ML estimates for possibly hypothetical materials (not calculations)

Q: What does ML-DFT (r2SCAN) give for an isolated Pd impurity in iridium (Ir) [Fm-3m]?
A: The enthalpy of dissolution of the solute from its elemental form is 0.63 eV.

Q: What does ML-DFT (r2SCAN) give for an isolated Ga impurity in elemental rhodium (Rh) [Fm-3m]?
A: The enthalpy of dissolution of the solute from its elemental form is -1.23 eV.